{"formula": "C12H42Cl14N6Ba", "sg": "P-1", "xc": "ML-r2SCAN+rVV10", "estimated Eg (direct) [eV]": 5.08}
{"formula": "potassium erbium oxide KErO2", "sg": "R-3m", "xc": "ML-DFT-r2SCAN", "remark": "4f levels left out", "estimated Eg (direct) [eV]": 4.77}
{"formula": "Ge2TeS", "sg": "Pm", "xc": "ML-r2SCAN+rVV10", "estimated Eg (direct) [eV]": 0.47}
{"formula": "sodium hafnium fluoride Na3Hf2F14", "sg": "P-1", "xc": "ML-DFT-r2SCAN", "estimated Eg (direct) [eV]": 1.75}
{"formula": "ScSbO4", "sg": "C2/m", "xc": "ML-DFT-r2SCAN", "estimated Eg (direct) [eV]": 3.37}
{"formula": "GeHfSe3", "sg": "Pnma", "xc": "ML-r2SCAN+rVV10", "estimated Eg (direct) [eV]": 1.05}
{"formula": "Pa4Te4I3ClO4", "sg": "P2", "xc": "ML-DFT-HSE06", "estimated Eg (direct) [eV]": 0.88}
{"formula": "HgRhClO6", "sg": "P-31c", "xc": "ML-DFT-HSE06", "estimated Eg (direct) [eV]": 2.13}
{"formula": "GeC3", "sg": "P63mc", "xc": "ML-DFT-HSE06", "estimated Eg (direct) [eV]": 2.50}
{"formula": "SrCa3Cr6Te2O28", "sg": "P-1", "xc": "ML-DFT-r2SCAN", "estimated Eg (direct) [eV]": 2.73}
{"formula": "Ag2HgGeTe3S", "sg": "Cm", "xc": "ML-GW (G0W0 from HSE06)", "estimated Eg (direct) [eV]": 0.79}
{"formula": "PaNbCl3O2F3", "sg": "P-1", "xc": "ML-DFT-HSE06", "estimated Eg (direct) [eV]": 4.10}
{"formula": "Ca4SiF4", "sg": "C2/m", "xc": "ML-r2SCAN+rVV10", "estimated Eg (direct) [eV]": 1.25}
{"formula": "Ba2AlInSF6", "sg": "R-3c", "xc": "ML-DFT-HSE06", "estimated Eg (direct) [eV]": 3.75}
{"formula": "K2SrMn(NO2)6", "sg": "Fm-3", "xc": "ML-r2SCAN+U", "estimated Eg (direct) [eV]": 2.15}
{"formula": "Be4P2Te3", "sg": "P-4m2", "xc": "ML-DFT-r2SCAN", "estimated Eg (direct) [eV]": 1.04}